Surrogate-model predictions

With surrogate r²SCAN+rVV10, we obtain for tetragonal tin monoxide (001)/tetragonal strontium tungstate (001) a work of separation (WoS) of 0.45 J/m2.

Calculations on cubic hafnium oxide (111)/cubic gallium nitride (111)B with surrogate r²SCAN+rVV10 yield a work of separation (WoS) of 3.08 J/m2.

Calculations on Pm-3m Ni3Si(110) on P6/mmm BaAg5(11-21) with surrogate r²SCAN+rVV10 yield a work of separation (WoS) of 2.5 J/m2.

With surrogate r²SCAN+rVV10, we obtain for P6/mmm SrPd5(11-21) on R-3c RhF3(01-12) (remark: this method failed a lab check: work of separation) a work of separation (WoS) of 2.12 J/m2.

With surrogate r²SCAN+rVV10, we obtain for Pnma TiSi(210) on R-3m B(01-12) (remark: this method failed a lab check: work of separation) a work of separation (WoS) of 3.43 J/m2.

With surrogate r²SCAN+rVV10, we obtain for marcasite-type nickel diantimonide (010)/cubic cobalt disilicide (111) a work of separation (WoS) of 1.44 J/m2.

Calculations on fcc copper(111)/cubic Mo3Ge(111) with surrogate r²SCAN+rVV10 yield a work of separation (WoS) of 3.36 J/m2.

With surrogate r²SCAN+rVV10, we obtain for rhombohedral LaCuO3(10-14)/tetragonal zinc germanium phosphide (110) (remark: this method failed a lab check: work of separation) a work of separation (WoS) of 2.65 J/m2.

With surrogate r²SCAN+rVV10, we obtain for β-MoTe2(001)/hexagonal Nb2AlC(10-10) a work of separation (WoS) of 0.93 J/m2.

Calculations on orthorhombic Pd3S(001)/tetragonal copper aluminum disulfide (110) with surrogate r²SCAN+rVV10 (remark: this method failed a lab check: work of separation) yield a work of separation (WoS) of 1.29 J/m2.

With surrogate r²SCAN+rVV10, we obtain for rhombohedral molybdenum diboride (10-11)/MAX-phase Ti2AlN(10-10) a work of separation (WoS) of 3 J/m2.

Calculations on Pm-3m BaNbO3(111) on C2/c BiO2(100) with surrogate r²SCAN+rVV10 (remark: this method failed a lab check: work of separation) yield a work of separation (WoS) of 5.63 J/m2.